Rough figures, taken from calculations and perturbed at random.

With the approximate DFT-r2SCAN functional, the activation energy for diffusion (Ea) for In migration by the vacancy mechanism in Nb (Im-3m, bcc, on Nb's site, paired with a vacancy of Nb) works out to about 2.34 eV.
In this work, the activation energy for diffusion (Ea) for migration of the Ta_Ir–v_Ir pair in cubic Ir (Fm-3m, cubic, fcc) at the approximate DFT-r2SCAN level is 4.19 eV.
Approximate DFT-r2SCAN activation energy for diffusion (Ea) for migration of the Al_Ta–v_Ta pair in cubic Ta (Im-3m, cubic, bcc): 3.7 eV.
The activation energy for diffusion (Ea) that approximate DFT-r2SCAN assigns to Ru migration by the vacancy mechanism in Cu (Fm-3m, fcc, on Cu's site, paired with a vacancy of Cu) is about 1.90 eV.
Using approximate DFT-r2SCAN, we find that the activation energy for diffusion (Ea) for migration of the Ti_Rh–v_Rh pair in cubic Rh (Fm-3m, cubic, fcc) is 3.9 eV.
Checked the approximate DFT-r2SCAN activation energy for diffusion (Ea) for migration of the Ru_Ta–v_Ta pair in cubic Ta (Im-3m, cubic, bcc) and got 4.71 eV.
For migration of the Co_W–v_W pair in cubic W (Im-3m, cubic, bcc), the approximate DFT-r2SCAN activation energy for diffusion (Ea) is 5.49 eV.
Going by approximate DFT-r2SCAN, the activation energy for diffusion (Ea) for migration of the Ti_Ta–v_Ta pair in cubic Ta (Im-3m, cubic, bcc) should be 3.46 eV.
System: migration of the Pt_Al–v_Al pair in cubic Al (Fm-3m, cubic, fcc); functional: approximate DFT-r2SCAN; activation energy for diffusion (Ea): about 1.4 eV.
Note that the approximate DFT-r2SCAN activation energy for diffusion (Ea) for W migration by the vacancy mechanism in Au (Fm-3m, fcc, on Au's site, paired with a vacancy of Au) is 1.91 eV.
Our approximate DFT-r2SCAN estimate of the activation energy for diffusion (Ea) for migration of the Au_Co–v_Co pair in hexagonal Co (P6_3/mmc, hexagonal, hcp) is about 2.06 eV.
The approximate DFT-r2SCAN prediction for the activation energy for diffusion (Ea) of migration of the Ru_Ni–v_Ni pair in cubic Ni (Fm-3m, cubic, fcc) is 3.38 eV.
With the approximate DFT-r2SCAN functional, the activation energy for diffusion (Ea) for migration of the Si_Pt–v_Pt pair in cubic Pt (Fm-3m, cubic, fcc) (remark: The final single points moved r2SCAN's barrier by -0.10 eV, so it depends on the k-points, or on which electronic state a run finds) works out to 0.8 eV.
